Estimates, from a fitted model

# ML-estimated static dielectric constant; ML-estimated Debye temperature [kelvins]; ML-estimated highest Γ-point phonon frequency [cm⁻¹]; ML-estimated total thermal conductivity [W/(m K)]; ML-estimated atomic volume [Å³]
Eu2O6SnSr is 17 403 660 3.62 13.89
Ag3B6ClO10 [Pnma, no. 62] is 7.2 422 1500 2.16 11.30
Ca4In3O10Pr is 17 421 670 1.91 14.04
PbTi0.2Hf0.8O3 is 110 316 780 1.41 13.95
CuLa2O6Sn is 20 386 670 2.90 12.87
K0.9Na0.1I is 5.3 132 130 1.31 43.0
Nb2CrB3O11 is 13 715 1200 6.4 9.58
PbTi0.66Hf0.34O3 is 290 294 770 1.68 13.29
CuLi4S6Te is 11 301 430 1.52 19.21
Ga0.001Ge0.999 is 16 361 290 31.0 22.7
BeFeS5Sb2 is 27 271 530 1.39 20.7
Zn2N2O5 is 7.2 306 1400 1.84 12.05
CdGeS is 14 242 320 2.63 22.8
Sr0.06Ce0.016YBa1.94NbO6.032 is 43 454 810 2.96 15.03
Tl3ClS4 is 25 146 370 0.498 26.8
S6ScTaTi is 60 292 390 3.03 20.2